Task: estimate the ML-r2SCAN+rVV10 result for a neutral oxygen vacancy defect in RaO2 (I4/mmm) (under oxygen-rich conditions).
Answer: ΔEf 0.9 eV

Task: estimate the ML-r²SCAN result for a neutral sulfur vacancy defect in aluminum thiophosphate (I-4) (under sulfur-rich conditions).
Answer: ΔEf 1.8 eV

Task: estimate the ML-r2SCAN+rVV10 result for a neutral sulfur vacancy defect in TaCu2S4 (P-42m) (under sulfur-rich conditions).
Answer: ΔEf 1.8 eV

Q: What does ML-r²SCAN give for a neutral carbon vacancy defect in Hf8C5 (Pm) (under carbon-rich conditions)?
A: The ΔEf is 2.7 eV.

Task: estimate the ML-r²SCAN result for a neutral O vacancy in K2Ga2Si2WO10 (P-1) (O-rich).
Answer: ΔEf 4.7 eV

Q: What does ML-r²SCAN give for a neutral tantalum vacancy defect in Ta2Pt (Fm-3m) (under tantalum-rich conditions)?
A: The ΔEf is 2.0 eV.

Task: estimate the ML-r²SCAN result for a neutral zirconium vacancy defect in Zr6Li6HBr18 (P1) (under zirconium-rich conditions).
Answer: ΔEf 1.5 eV

Task: estimate the ML-r²SCAN result for a neutral Ca vacancy in Sr2PtCa3 (Fmmm) (Ca-rich).
Answer: ΔEf 1.1 eV

Q: What does ML-r²SCAN give for a neutral oxygen vacancy defect in LaPd5O (P4/mmm) (under oxygen-rich conditions)?
A: The ΔEf is 2.4 eV.

Task: estimate the ML-r²SCAN result for a neutral niobium vacancy defect in Nb2SrO4 (Pbcm) (under niobium-rich conditions).
Answer: ΔEf 3.7 eV

Task: estimate the ML-r²SCAN result for a neutral oxygen vacancy defect in anti-ThCr2Si2-type BiGd2O2 (under oxygen-rich conditions).
Answer: ΔEf 6.3 eV

Task: estimate the ML-r²SCAN result for a neutral tungsten vacancy defect in W2LaTlO8 (I-4) (under tungsten-rich conditions).
Answer: ΔEf 11.3 eV

Q: What does ML-r²SCAN give for a neutral oxygen vacancy defect in Mo2CaSrO8 (I-4m2) (under oxygen-rich conditions)?
A: The ΔEf is 5.2 eV.

Q: What does ML-r²SCAN give for a neutral Sb vacancy in BeCdSi2Sb4 (I-4) (Sb-rich)?
A: The ΔEf is 2.1 eV.

Task: estimate the ML-r²SCAN result for a neutral zirconium vacancy defect in Zr7Sr2O16 (R-3) (under zirconium-rich conditions).
Answer: ΔEf 15.0 eV

Task: estimate the ML-r²SCAN result for a neutral oxygen vacancy defect in Co5Ba10O17 (P-1) (under oxygen-rich conditions).
Answer: ΔEf 2.6 eV